Surrogate-model predictions

crystal	theory	remark	work of separation [J/m²]
TmTl (111) (Pm-3m)/PrAlO<sub>3</sub> (0001) (R-3c)	ML-predicted r2SCAN+rVV10	this method failed a lab check: work of separation	1.8
Pnma NiSi(001) on P6/mmm ZrB2(0001)	ML-predicted r2SCAN+rVV10	-	4.2
Hf (10-10) (P6<sub>3</sub>/mmc)/Pt<sub>2</sub>Si (101) (I4/mmm)	ML-predicted r2SCAN+rVV10	-	4.2
Ag2BaSnSe4(001) [I222]/TlAgTe(100) [Pnma] junction	ML-predicted r2SCAN+rVV10	-	0.4
Al(001) on V2C(111) (ζ-Fe2N structure)	ML-predicted r2SCAN+rVV10	this method has passed no lab check, and failed one on pairs that react	3.4
TaC (100) (Fm-3m)/Ta<sub>2</sub>Si (211) (I4/mcm)	ML-predicted r2SCAN+rVV10	-	2.9
MgAu (110) (Pm-3m)/BaTiO<sub>3</sub> (010) (Amm2)	ML-predicted r2SCAN+rVV10	this method failed a lab check: work of separation	1.4
PtSn (10-10) (P6<sub>3</sub>/mmc)/Mg<sub>2</sub>NF (101) (I4<sub>1</sub>/amd)	ML-predicted r2SCAN+rVV10	this method failed a lab check: work of separation	1.2
SnF<sub>3</sub> (100) (Fm-3m)/SnSe (010) (Cmcm)	ML-predicted r2SCAN+rVV10	-	0.2
CaHBr (001) (P4/nmm)/BaO (100) (Fm-3m)	ML-predicted r2SCAN+rVV10	-	0.3
PtGe<sub>2</sub> (101) (Pnnm)/HfSiO<sub>4</sub> (100) (I4<sub>1</sub>/amd)	ML-predicted r2SCAN+rVV10	this method failed a lab check: work of separation	0.8
NbIr<sub>3</sub> (110) (Pm-3m)/Pr<sub>2</sub>O<sub>3</sub> (110) (Ia-3)	ML-predicted r2SCAN+rVV10	this method failed a lab check: work of separation	2.5